compound; space group; theory; mean electron effective mass [electron masses]
Cu2FeAlO5; P2/c; ML-DFT-r2SCAN; 6.5